# Estimates from a network trained on simulations for possibly hypothetical materials (not simulated directly)

compound & symmetry & theory & modulus of elasticity in shear [GPa] \\
\hline
beryllium palladium oxide (BePdO$_2$) & P4$_2$/mmc & ML-r2SCAN & 69 \\